Estimates for ideal, clean interfaces

{"formula": "cubic YIr2 (100)/pyrochlore La2Sn2O7 (100) stack", "xc": "ML-estimated r2SCAN+rVV10", "remark": "this method failed a lab check: work of separation", "work of separation [J/m²]": 4}
{"formula": "Fm-3m CaSe(100) on I4/mmm OsAl2(001)", "xc": "ML-estimated r2SCAN+rVV10", "work of separation [J/m²]": 0.7}
{"formula": "Pm-3m HoRh(110) on Im-3m Na(100)", "xc": "ML-estimated r2SCAN+rVV10", "work of separation [J/m²]": 1}
{"formula": "P21/c Co2Al9(001) on I41md NbAs(101)", "xc": "ML-estimated r2SCAN+rVV10", "work of separation [J/m²]": 2.9}